README: all listed values are machine-learned estimates of what the stated method would give and should not be cited as calculations or measurements. Some random noise has been added.

The relaxed film-substrate work of separation obtained with ML-estimated r²SCAN+rVV10 for the interface between Co(0001) and rutile-structured TiO2(101) containing 13.3 H atoms per square nanometre (remark: this method failed a lab check: a work of adhesion's change between two substrates) is 0.6 J m-2.
In the case of a film of Ni(111) on Y2SiO5(-111) with B at an areal density of 10.6 nm^-2 at the interface (remark: not checked against measurements), the relaxed separation work from ML-estimated r2SCAN is about 0.84 J m-2.
ML-estimated HSE06 predicts the pairing energy (> 0 is attractive) for neutral pair from neutral constituents for a complex of molybdenum at an interstitial site and a magnesium-for-hafnium substitution in m-HfO2 to be 6.1 eV.
In the ML-estimated r2SCAN description of the La/SiGe(110) interface with C occupying one Si site (remark: an idealized interface), the segregation energy per dopant atom is -1.30 eV.
At the ML-estimated HSE06 level, the binding energy (positive if they attract) (between neutral defects) for interstitial Cl next to interstitial Ru in diamond-cubic Ge (Fd-3m) is 1.1 eV.
What does ML-estimated HSE06 give for the binding energy (positive if they attract) (between neutral defects) of a Si–Sb defect pair (Si_P–Sb_Ga) in GaP? 2.6 eV.
Result for a single Al interstitial at the buried interface of Mg-covered Si(110) (remark: an idealized interface), ML-estimated r2SCAN level, solute segregation energy (energy with the dopant at its preferred interface site less that with it in the semiconductor): -1.80 eV.
Turning to V2B3 on Si(001) with the In-on-Si substitution at the interface (remark: an idealized interface), the ML-estimated r2SCAN segregation energy (minimum dopant energy over interface sites minus its energy within the semiconductor) amounts to -1.4 eV.
Here the segregation energy (negative when the best interface site is more stable than a site inside the semiconductor) for Te occupying one Si site at the interface of ScIr on Si(111) (remark: an idealized interface) is given by ML-estimated r2SCAN as about -2.1 eV.
For the Sb-on-Se substitution directly beside the Fe_W substitutional defect in 1L-WSe2, ML-estimated HSE06 gives the pair binding strength (energy by which the neutral pair lies below its separate neutral constituents) as 1.50 eV.
The table lists the ML-estimated r2SCAN bulk-to-interface segregation energy for Sn at a site normally held by Si at the interface between Gd and SiGe(110) (remark: an idealized interface) as -0.6 eV.
